Machine-learning estimates, not calculations

Within ML-HSE06, a nearest-neighbor pair of silicon on the hafnium site and cadmium in place of one hafnium atom in baddeleyite-type HfO2 (remark: shallow levels aren't counted) is found to have a -3/-4 level below the conduction band minimum of 0.22 eV.

Within estimated HSE06, a complex of lithium in place of one zinc atom and an extra, interstitial manganese atom in crystalline InGaZnO4, with Ga and Zn ordered in rows (remark: shallow levels aren't counted) is found to have a distance of the +1/0 level below the conduction band of 0.25 eV.

Within ML-estimated HSE06, substitutional magnesium on the zirconium sublattice next to tantalum in place of one hafnium atom in Hf0.5Zr0.5O2 in hafnia's polar orthorhombic form, with Hf and Zr in alternate (001) planes (remark: shallow levels aren't counted) is found to have a ε(+1/-1) measured down from the conduction band edge of 4.59 eV.

The Te-on-Si substitution and the Y-on-C substitution side by side in 4H-SiC was studied in ML-predicted HSE06 (remark: shallow levels aren't counted), where its depth of the +3/+2 level below the CBM equals 2.65 eV.

The F_Ge-N_Ge complex in diamond-cubic Ge (Fd-3m) was studied in ML-predicted HSE06 (remark: shallow levels aren't counted), where its +1/0 level below the conduction band minimum equals 0.22 eV.

A vacant Ge site and the Ag-on-Ge substitution on neighbouring sites in rutile GeO2 (P42/mnm) was studied in estimated HSE06 (remark: shallow levels aren't counted), where its energy of the -1/-2 transition below the conduction band bottom equals 1.77 eV.

Within ML-HSE06, B on N's site next to interstitial Co in bulk hexagonal BN (remark: shallow levels aren't counted) is found to have a depth of the +2/+1 level below the CBM of 4.83 eV.

Within ML-estimated HSE06, a complex of B on the Hf sublattice and Zr substituting for Hf at nearest-neighbour separation in hafnon (HfSiO4) (remark: shallow levels aren't counted) is found to have a depth of the -3/-4 level below the CBM of 0.09 eV.

Within ML-HSE06, one Li atom in place of a host Al atom directly beside Sn at a site normally held by Al in α-Al2O3 (remark: shallow levels aren't counted) is found to have a depth of the 0/-1 level below the CBM of 7.04 eV.

The 1NN complex of Hf substituting for Si with K at a site normally held by Si in β-Si3N4 (P63/m) was studied in ML-estimated HSE06 (remark: shallow levels aren't counted), where its transition level below conduction band (-1/-2) equals 3.29 eV.

The K_Ga-F_i complex in wurtzite GaN was studied in surrogate HSE06 (remark: shallow levels aren't counted), where its charge transition level (-1/-2) below the conduction band minimum equals 1.4 eV.